ML-r2SCAN+rVV10 gives monoclinic GeTeS4 (C2, #5) a hole mass of 1.09 m_e.
ML-r2SCAN+rVV10 with HSE06 band edges predicts that SiAs(110) (F-43m)/tetragonal BaO2(001) has a valence offset (film less substrate) of 0.61 eV.
an ML model of a dielectric-dependent hybrid + SOC predicts that the interface of β-Al1.25In0.5Ga0.25O3 with β-Al1.5In0.25Ga0.25O3 (substrate: β-Al0.25Ga1.75O3(−201)) (remark: this method failed a lab check) has an electron barrier from the first layer into the second of 0.40 eV.
ML-DFT (r2SCAN) predicts that CaLa(O2)2F (Cmcm) has a hole mass of 2.39 m_e.
ML-DFT (r2SCAN) gives tetragonal CaPdF4 (I4/mcm, #140) (remark: without LO-TO splitting) a top optical phonon of 515 cm-1.
ML-r2SCAN+rVV10 gives amorphous As7S10Sb28Se55 (remark: a learned potential made the glass) a density of 4.85 g/cm³.
ML-DFT (r2SCAN) predicts that orthorhombic La3GaO6 (Cmc2_1, #36) (remark: without LO-TO splitting) has a top optical phonon of 630 cm-1.
ML-DFT (r2SCAN) gives triclinic Ba3HfO5 (P-1, #2) an energy of formation of -3.22 eV/atom.
ML-DFT (r2SCAN) predicts that monoclinic La2ZnSn2 (C2/m, #12) has a plasma frequency of 1.46 eV.
ML-DFT (r2SCAN) predicts that tetragonal SrCoIn5 (P4/mmm, #123) has a bulk modulus of 52 GPa.
ML-DFT (r2SCAN) gives the (0001) facet of rhombohedral Ba2NiGa (R3m, #160) an adsorption energy of Cl by r2SCAN of -2.85 eV.
ML-r2SCAN+rVV10 gives orthorhombic lanthanum monogermanide (Cmcm, #63) a bulk modulus of 68 GPa.
ML-HSE06 + SOC gives the interface of In0.8125Ga0.1875As with AlP (substrate: InP(001)) (remark: this method failed a lab check) an electron barrier from the first layer into the second of 0.40 eV.
ML-hybrid DFT (HSE06) gives orthorhombic Hf3Mg2Be2Zn43Ag3 (Fmmm, #69) a predicted band gap of 0.00 eV.
ML-r2SCAN+rVV10 gives amorphous Ba0.43Ta0.38La0.19O1.665 (remark: a learned potential made the glass) a Young's modulus of 56 GPa.
ML-hybrid DFT (HSE06) gives SrSiSb2 (C2/c) a predicted band gap of 0.61 eV.